Surrogate-model predictions

Calculations on a Mo2N(001) (I41/amd)/PtAs2(100) (Pa-3) stack with surrogate r2SCAN+rVV10 (remark: this method failed a lab check: work of separation) yield a work per unit area to separate the interface into two free surfaces of 2.74 J m⁻².
Calculations on Re(0001) on MgTiO3(0001) (ilmenite structure) with surrogate r2SCAN+rVV10 (remark: this method failed a lab check: a work of adhesion's change between two substrates) yield a reversible work per unit area to separate the interface into two free surfaces of 0.94 J m⁻².
Calculations on a CuAl2(211) (I4/mcm)/Rb2PtC2(10-10) (P-3m1) stack with surrogate r2SCAN+rVV10 (remark: this method failed a lab check: work of separation) yield a work per unit area to separate the interface into two free surfaces of 0.42 J m⁻².
With surrogate r2SCAN+rVV10, we obtain for a TaB(010) (Cmcm)/NiS(10-11) (R3m) stack a work per unit area to separate the interface into two free surfaces of 4.01 J m⁻².
With surrogate r2SCAN+rVV10, we obtain for a Ta(110) (Im-3m)/P2O5(100) (Pnma) stack (remark: this method failed a lab check: work of separation) a work per unit area to separate the interface into two free surfaces of 0.69 J m⁻².
Calculations on a Pt(100) (Fm-3m)/ZnSnP2(100) (I-42d) stack with surrogate r2SCAN+rVV10 (remark: this method failed a lab check: work of separation) yield a work per unit area to separate the interface into two free surfaces of 3.27 J m⁻².
With surrogate r2SCAN+rVV10, we obtain for a Mo5Si3(110) (I4/mcm)/Dy(10-10) (P63/mmc) stack a work per unit area to separate the interface into two free surfaces of 3.35 J m⁻².
With surrogate r2SCAN+rVV10, we obtain for a HfC(100) (Fm-3m)/RbO(013) (Immm) stack (remark: this method failed a lab check: work of separation) a work per unit area to separate the interface into two free surfaces of 0.27 J m⁻².
Calculations on a Sr3GeO(100) (Pnma)/SrZrO3(110) (Pm-3m) stack with surrogate r2SCAN+rVV10 yield a work per unit area to separate the interface into two free surfaces of 0.76 J m⁻².
Calculations on Pbam Ru5Si3(110) on R-3 CaSnO3(10-14) with surrogate r2SCAN+rVV10 (remark: this method failed a lab check: work of separation) yield a work per unit area to separate the interface into two free surfaces of 1.87 J m⁻².
With surrogate r2SCAN+rVV10, we obtain for a RuB2(110) (Pmmn)/Si3N4(10-10) (P31c) stack (remark: this method failed a lab check: work of separation) a work per unit area to separate the interface into two free surfaces of 2.46 J m⁻².
With surrogate r2SCAN+rVV10, we obtain for Fd-3m ZrMo2(100) on Pm-3m NdCd(110) a work per unit area to separate the interface into two free surfaces of 3.01 J m⁻².